Machine-learning estimates, not calculations

formula & space group & system & functional & remark & result \\
\hline
wurtzite GaN & P63mc & As on N's site next to interstitial C & estimated HSE06 & shallow levels aren't counted & thermodynamic charge transition level (+2/+1) from the valence band 1.46 eV \\
monoclinic HfO2 & P21/c & single Be interstitial and the Lu-on-Hf substitution on neighbouring sites & surrogate HSE06 & shallow levels aren't counted & ε(+1/-1) referenced to the valence band edge 4.59 eV \\